Output of a DFT surrogate (not simulated directly)

ML-r2SCAN run on Be2TeO (I-42d) finished: κ_L (avg., isotopically pure, 300 K, r2SCAN-BTE) = 28.4 W/(m·K)